Ba2TeS5 in Cm by ML-r2SCAN+rVV10 → transverse sound speed 2.05 km/s
rhombohedral lanthanum aluminate (112̄0) with a rhombohedral lithium niobate (112̄0) overlayer by ML-r2SCAN+rVV10 → shortest distance across 1.89 Å
Ca₃YNi₄ in Pmm2, orthorhombic by ML-DFT (r2SCAN) → states at Fermi level 0.591 per eV per atom
Rb2Np3CrTe3O18 in C2 by ML-r2SCAN shifted to the HSE06 gap → onset of direct absorption at 1 per μm 3.13 eV